Surrogate-model predictions

Within surrogate HSE06, a complex of a C-for-Zn substitution and a C-for-O substitution in B4 ZnO is found to have a binding energy (positive if they attract) (C_O(+2) + C_Zn(+2) → C_O–C_Zn(+4)) of 1.78 eV.
Within estimated HSE06, C on O's site next to Ti on Mg's site in MgO (Fm-3m) is found to have a binding energy (positive if they attract) (Fermi level at the conduction band's bottom) of 0.63 eV.
A complex of a Re-for-W substitution and a Be-for-W substitution in 2H-WSe₂ (P6₃/mmc, #194) was studied in estimated HSE06, where its binding energy (positive if they attract) (Be_W(-2) + Re_W(0) → Be_W–Re_W(-2)) equals 1.01 eV.
Within estimated HSE06, Cu on Ga's site next to La on Ga's site in zinc-blende GaAs (F-43m) is found to have a binding energy (positive if they attract) (between neutral defects) of 0.25 eV.
Within surrogate HSE06, a complex of O in an interstitial position and a Zr-for-Zn substitution in ZnTe (F-43m, #216) is found to have a binding energy (positive if they attract) (Zr_Zn(0) + O_i(0) → Zr_Zn–O_i(0)) of 0.4 eV.
Within ML-predicted HSE06, a complex of Fe in an interstitial position and N at a substitutional site in diamond cubic Si is found to have a binding energy (positive if they attract) (Fermi level at mid-gap) of 1.15 eV.
A complex of N in an interstitial position and the O vacancy in o-HfO₂ (Pca2₁, #29) was studied in ML-HSE06, where its binding energy (positive if they attract) (v_O(+2) + N_i(+1) → v_O–N_i(+3)) equals 0.69 eV.
Within surrogate HSE06, a complex of Te at a substitutional site and Al at a substitutional site in diamond-cubic Ge is found to have a binding energy (positive if they attract) (Fermi level at the conduction band's bottom) of 0.84 eV.
Within surrogate HSE06, a complex of a C-for-Sr substitution and an As-for-Sr substitution in tetragonal SrTiO₃ is found to have a binding energy (positive if they attract) (As_Sr(+1) + C_Sr(0) → As_Sr–C_Sr(+1)) of 0.95 eV.
Fe on Al's site next to Y on Al's site in α-Al2O3 (R-3c) was studied in surrogate HSE06, where its binding energy (positive if they attract) (between neutral defects) equals 0.17 eV.
A complex of a Zr-for-Ti substitution and an Y-for-Ti substitution in anatase (TiO₂) was studied in ML-predicted HSE06, where its binding energy (positive if they attract) (between neutral defects) equals -0.06 eV.
Within ML-estimated HSE06, S on O's site next to interstitial H in hexagonal La2O3 (P-3m1) is found to have a binding energy (positive if they attract) (S_O(+4) + H_i(+1) → S_O–H_i(+5)) of -0.23 eV.